## hexagonal Ho(OH)3(10-10) surface, from the bulk band edges
ML-HSE06 results
remark: 4f levels left out
IP: 6.53 eV

## Li2CrO3 (space group Cmc21)
ML-r²SCAN+U results
bulk modulus: 79 GPa

## Mn2Al5Ge5 (space group Cmcm), (021) surface
ML-PBEsol results
surface energy γ: 1.13 J m-2

## ScIn2 (space group P63/mmc)
ML-r2SCAN results
room-temperature resistivity: 32.2 μΩ·cm

## Ca3FeAlSn2SiO12 (space group I-42d)
ML-HSE06 results
predicted E_g: 4.28 eV

## Ti6O (10-10)/Nb2O5 (100)
ML-r²SCAN+rVV10 with HSE06 band edges results
remark: this method failed a lab check
n-type SBH: 0.30 eV

## DyRe2 (space group P63/mmc), (0001) surface
ML-r²SCAN+rVV10 results
work function: 2.72 eV

## SrZr2ZnSi8Ge(111) surface (space group F-43m)
ML-r2SCAN results
surface energy γ: 0.92 J m-2

## ZnZr2N3 (space group Pnma), neutral N vacancy, N-rich
ML-r2SCAN results
E_form: 2.74 eV

## TiAl (110)/4H SiC (10-10)
ML-r²SCAN+rVV10 with HSE06 band edges results
remark: this method failed a lab check
n-type SBH: 1.53 eV

## Mg5Zn4CdSb2O15 (space group C2/c)
ML-r2SCAN results
E_f: -2.12 eV/atom

## LaPO4 (001)/Cu (111) interface
ML-r²SCAN+rVV10 results
remark: this method failed a lab check
work of separation (WoS): 0.70 J m-2

## CdF2 (110)/ZnO2H2 (001) stack
ML-r²SCAN+rVV10 results
remark: this method failed a lab check
work of interfacial separation: 1.15 J m-2

## amorphous 51.5Al2O3·48.5ZrO2
ML-r²SCAN+rVV10 results
remark: a learned potential made the glass
dens.: 4.06 g/cm3

## Bi6Te2Se2S4O(001) surface (space group P-1)
ML-r²SCAN+rVV10 results
surface energy γ: 0.22 J m-2

## TiB (101)/SrSb2O6 (10-11) stack, fit 2
ML-r²SCAN+rVV10 results
remark: this method failed a lab check
work of interfacial separation: 4.67 J m-2

## a-HfSiO4 with a Ni3Zn overlayer
ML-r2SCAN results
remark: a learned potential made the glass; this method failed a lab check
effective workfunction Φ_eff: 4.35 eV

## HfZr2ZnPd (space group I4/mmm)
ML-r2SCAN results
rigidity modulus: 43.3 GPa

## Sc2C (01-11)/triclinic HfZrO4 (001) [baddeleyite (001)]
ML-r²SCAN+rVV10 with HSE06 band edges results
remark: this method failed a lab check
n-type SBH: 0.81 eV

## Ho4Ti8V3Ru15 (space group P4/mmm)
ML-r2SCAN results
E_f: -0.62 eV/atom

## MnAl (201)/La2Hf2O7 (110) stack
ML-r²SCAN+rVV10 results
remark: this method failed a lab check
work of interfacial separation: 0.95 J m-2

## NaNiH3 (space group Pm-3m)
ML-r2SCAN results
remark: without LO-TO splitting
maximum zone-center phonon frequency (no LO-TO splitting): 1399 cm⁻¹

## BaCa2ZnIn4 (space group I4)
ML-r2SCAN results
E_f: -0.49 eV/atom

## Ca3La3MgZn3Ge2 (space group Cmmm)
ML-PBEsol results
room-temperature resistivity: 124 μΩ·cm